Wherever a method is named below, the value is a machine-learned estimate of what it would give, not a calculation or measurement. Some random noise has been added.

For the Pd(001)-on-rhombohedral oxyfluoride-type YOF(0001) interface carrying an amount of Al equivalent to 1/3 ML (remark: this method failed a lab check: a work of adhesion's change between two substrates), we find the estimated r2SCAN+rVV10 relaxed separation work (lower of the values for leaving the impurity on the film or on the substrate) to be 0.8 J/m2.
Density functional theory with estimated r2SCAN puts the relaxed adhesion energy (work per area to split the interface, minimized over which surface keeps the impurity) for Ta(110) in contact with TiO2-ended cubic perovskite-type SrTiO3(001) across an interface containing 9.9 atoms of Cr per square nanometre (remark: not checked against measurements) at 2.07 J/m².
Evaluating the relaxed work of separation (cost per unit area of detaching the film, with the impurity on the more favourable face) for the Ru(0001)-on-Al2SiO5(001) (andalusite structure) interface carrying 6.5e14 P atoms per square centimetre (remark: not checked against measurements) with estimated r2SCAN gives about 0.7 J/m².
We consider an overlayer of Ce(001) on C40-type TaSi2(10-11) with 1/2 ML of Cl at the buried interface (remark: this method has passed no lab check, and failed one on pairs that react), for which the estimated r2SCAN+rVV10 interfacial work of separation is 2.1 J/m2.
Within the estimated r2SCAN+rVV10 approximation, the impurity-modified work of separation for Sn(100) in contact with fluorite-type CaF2(111) across an interface containing Al at 7.9 atoms per nm² (remark: this method failed a lab check: a work of adhesion's change between two substrates) takes the value about 0.5 J/m2.
For the relaxed separation work of CuPd(110) on Sr-ended cubic perovskite-type SrVO3(001) with N at a coverage of 0.17 ML trapped beneath the film (remark: not checked against measurements), estimated r2SCAN yields 1.0 J/m2.
Based on estimated r2SCAN+rVV10, the relaxed separation energy per unit area for CuPd(110) on Hf-ended orthorhombic perovskite-type SrHfO3(101) with 13.6 atoms of F per square nanometre between them (remark: this method failed a lab check: a work of adhesion's change between two substrates) is estimated at about 1.7 J/m2.
For the Cu(001)/α-MoB-type MoB(112) junction incorporating S at a coverage of 0.38 ML (remark: not checked against measurements), the estimated r2SCAN work of separation is 0.7 J/m2.
When Cd(0001) on CaO(110) (rock salt structure) with a sheet density of 5.3e14 S atoms per cm² where the two meet (remark: this method failed a lab check: a work of adhesion's change between two substrates) is treated with estimated r2SCAN+rVV10, the relaxed film-substrate work of separation is about 1.02 J/m².
Estimated relaxed work of separation (impurity left on the energetically preferred surface) for Ag(111) on LaOBr(001) (matlockite structure) with a sheet density of 4.7e14 Mn atoms per cm² where the two meet (remark: this method failed a lab check: a work of adhesion's change between two substrates) (estimated r2SCAN+rVV10): 0.6 J/m².
For the relaxed interfacial work of separation of an overlayer of Ni(111) on PtCoO2(01-12) (delafossite structure) with B at an areal density of 13.0 nm^-2 at the buried interface (remark: not checked against measurements), estimated r2SCAN yields 2.67 J/m².
The table lists the estimated r2SCAN relaxed separation energy per unit area for the Au(111)-on-RhSi(001) (FeSi structure) interface carrying 1.4e15 atoms/cm² of B (remark: not checked against measurements) as 1.0 J/m2.
The estimated r2SCAN value of the relaxed interfacial work of separation for an overlayer of Os(0001) on Ga2O3(100) (β-gallia structure) with 8.5e14 Cr atoms per square centimetre at the buried interface (remark: not checked against measurements) is about 1.96 J/m2.
